Values estimated by a neural network for known or invented materials

Calculations on amorphous Sn49H39Te12 oxynitride with 51% N with ML-r²SCAN with HSE06's shift (remark: a learned potential made the glass; this method failed a lab check) yield a RI at 633 nm of 2.282.
Calculations on amorphous Al78Ge22 oxide with ML-r²SCAN with HSE06's shift (remark: a learned potential made the glass; this method failed a lab check) yield a RI at 633 nm of 1.716.
Calculations on non-crystalline TeO2–ZrO2–HfO2–SiO2 (62 mol% TeO2, 20 mol% ZrO2, 11 mol% HfO2, 7 mol% SiO2) with ML-r²SCAN with HSE06's shift (remark: a learned potential made the glass; this method failed a lab check) yield a RI at 633 nm of 2.080.
Calculations on non-crystalline Si0.9Al0.1O0.21N1.16 with ML-r²SCAN with HSE06's shift (remark: a learned potential made the glass; this method failed a lab check) yield a RI at 633 nm of 1.974.
With ML-r²SCAN with HSE06's shift, we obtain for non-crystalline (Nb2O5)0.351(SiO2)0.649 (remark: a learned potential made the glass; this method failed a lab check) a RI at 633 nm of 1.801.
With ML-r²SCAN with HSE06's shift, we obtain for non-crystalline (Ta2O5)0.325(ZnO)0.45(ZrO2)0.225 (remark: a learned potential made the glass; this method failed a lab check) a RI at 633 nm of 2.097.
Calculations on amorphous S46B31P23 oxide with ML-r²SCAN with HSE06's shift (remark: a learned potential made the glass; this method failed a lab check) yield a RI at 633 nm of 1.567.
With ML-r²SCAN with HSE06's shift, we obtain for amorphous Hf65P22Si13 oxide (remark: a learned potential made the glass; this method failed a lab check) a RI at 633 nm of 1.857.
Calculations on non-crystalline (Al2O3)0.343(B2O3)0.276(Li2O)0.286(SiO2)0.095 with ML-r²SCAN with HSE06's shift (remark: a learned potential made the glass; this method failed a lab check) yield a RI at 633 nm of 1.566.
With ML-r²SCAN with HSE06's shift, we obtain for non-crystalline Si0.57Ca0.43O0.8N0.51 (remark: a learned potential made the glass; this method failed a lab check) a RI at 633 nm of 1.808.
Calculations on non-crystalline (TeO2)0.889(Bi2O3)0.058(TiO2)0.053 with ML-r²SCAN with HSE06's shift (remark: a learned potential made the glass; this method failed a lab check) yield a RI at 633 nm of 2.217.
Calculations on non-crystalline (SnO2)0.67(GeO2)0.22(ZnO)0.11 with ML-r²SCAN with HSE06's shift (remark: a learned potential made the glass; this method failed a lab check) yield a RI at 633 nm of 2.015.
With ML-r²SCAN with HSE06's shift, we obtain for amorphous Al26.2Si10.2B4.5O44.3N14.8 (remark: a learned potential made the glass; this method failed a lab check) a RI at 633 nm of 1.727.
Calculations on non-crystalline C51Si49 (mass density 2.253 g cm⁻³) with ML-r²SCAN with HSE06's shift (remark: a learned potential made the glass; this method failed a lab check) yield a RI at 633 nm of 2.68.
With ML-r²SCAN with HSE06's shift, we obtain for non-crystalline Zr0.55Hf0.32Si0.07Al0.06O1.24N0.48 (remark: a learned potential made the glass; this method failed a lab check) a RI at 633 nm of 2.321.
Calculations on non-crystalline (Al2O3)0.388(GeO2)0.418(Na2O)0.104(TiO2)0.09 with ML-r²SCAN with HSE06's shift (remark: a learned potential made the glass; this method failed a lab check) yield a RI at 633 nm of 1.691.
Calculations on non-crystalline Al0.95Mg0.05O1.2N0.18 with ML-r²SCAN with HSE06's shift (remark: a learned potential made the glass; this method failed a lab check) yield a RI at 633 nm of 1.726.
With ML-r²SCAN with HSE06's shift, we obtain for amorphous Si44Ni24Ti20Fe12 oxynitride with 47% N (remark: a learned potential made the glass; this method failed a lab check) a RI at 633 nm of 2.136.
Calculations on amorphous Ta54Y30Si16 oxide with ML-r²SCAN with HSE06's shift (remark: a learned potential made the glass; this method failed a lab check) yield a RI at 633 nm of 1.979.
Calculations on non-crystalline (Ta2O5)0.44(Nb2O5)0.42(Bi2O3)0.14 with ML-r²SCAN with HSE06's shift (remark: a learned potential made the glass; this method failed a lab check) yield a RI at 633 nm of 2.154.
With ML-r²SCAN with HSE06's shift, we obtain for amorphous Si32Ba27Al21Zr20 oxide (remark: a learned potential made the glass; this method failed a lab check) a RI at 633 nm of 1.735.
With ML-r²SCAN with HSE06's shift, we obtain for non-crystalline (ZrO2)0.83(Y2O3)0.17 (remark: a learned potential made the glass; this method failed a lab check) a RI at 633 nm of 2.133.
Calculations on non-crystalline Si68N22H10 (mass density 2.251 g cm⁻³) with ML-r²SCAN with HSE06's shift (remark: a learned potential made the glass; this method failed a lab check) yield a RI at 633 nm of 3.42.
With ML-r²SCAN with HSE06's shift, we obtain for amorphous In35Sn30Ga24Al11 oxide (remark: a learned potential made the glass; this method failed a lab check) a RI at 633 nm of 2.008.
Calculations on non-crystalline In2O3–ZnO–SnO2 (40.8 mol% In2O3, 42.3 mol% ZnO, 16.9 mol% SnO2) with ML-r²SCAN with HSE06's shift (remark: a learned potential made the glass; this method failed a lab check) yield a RI at 633 nm of 2.137.
Calculations on non-crystalline Si0.49Al0.34Ti0.17O0.8N0.68 with ML-r²SCAN with HSE06's shift (remark: a learned potential made the glass; this method failed a lab check) yield a RI at 633 nm of 1.970.
With ML-r²SCAN with HSE06's shift, we obtain for non-crystalline (ZnO)0.49(ZrO2)0.34(SiO2)0.17 (remark: a learned potential made the glass; this method failed a lab check) a RI at 633 nm of 1.958.
With ML-r²SCAN with HSE06's shift, we obtain for non-crystalline Ta27C28N20H25 (at.%, mass density 2.138 g cm⁻³) (remark: a learned potential made the glass; this method failed a lab check) a RI at 633 nm of 2.579.
Calculations on amorphous In80Sb11W9 oxide with ML-r²SCAN with HSE06's shift (remark: a learned potential made the glass; this method failed a lab check) yield a RI at 633 nm of 2.106.
Calculations on non-crystalline (PbO)0.876(Nb2O5)0.124 with ML-r²SCAN with HSE06's shift (remark: a learned potential made the glass; this method failed a lab check) yield a RI at 633 nm of 2.313.
Calculations on non-crystalline (HfO2)0.874(Ta2O5)0.053(MgO)0.074 with ML-r²SCAN with HSE06's shift (remark: a learned potential made the glass; this method failed a lab check) yield a RI at 633 nm of 2.087.
Calculations on non-crystalline Ga2O3–B2O3 (67 mol% Ga2O3, 33 mol% B2O3) with ML-r²SCAN with HSE06's shift (remark: a learned potential made the glass; this method failed a lab check) yield a RI at 633 nm of 1.748.